Estimated by a model fitted to DFT

According to ML-estimated HSE06, As_N–B_Al in wurtzite AlN (space group P6_3mc) has a pair binding energy for As_N⁺² + B_Al⁰ ⇌ (As_N-B_Al)⁺² (positive if bound) of 1.97 eV. At the ML-estimated HSE06 level, F on N's site next to interstitial Ni in wurtzite GaN (space group P63mc) shows a pair binding energy for F_N⁺² + Ni_i⁰ ⇌ (F_N-Ni_i)⁺² (positive if bound) of 0.32 eV. According to estimated HSE06, F_O–N_i in bixbyite In2O3 (space group Ia-3) has a pair binding energy for neutral defects (positive if bound) of 1.25 eV. According to ML-estimated r2SCAN, interstitial Ta (Ta_i) diffusion in cubic CaF2 (space group Fm-3m) (fluorite-type, +5 charge state) has a migration barrier of 3.21 eV. According to ML-estimated HSE06, Cl_i–Fe_i in diamond cubic Si (space group Fd-3m) has a pair binding energy for EF at midgap (positive if bound) of 0.44 eV. At the ML-HSE06 level, Be_Si–Cr_C in 4H-SiC (remark: shallow levels aren't counted) shows a double donor level (+2/+1) below Ec of 3.02 eV. At the ML-HSE06 level, Lu_Hf–Ti_Hf in orthorhombic HfO2 (space group Pca2_1) shows a pair binding energy for Lu_Hf⁰ + Ti_Hf⁰ ⇌ (Lu_Hf-Ti_Hf)⁰ (positive if bound) of 0.24 eV. According to ML-predicted HSE06, N on O's site next to Si on Cu's site in Cu2O (space group Pn-3m) (remark: shallow levels aren't counted) has a donor level (+1/0) below Ec of 1.93 eV.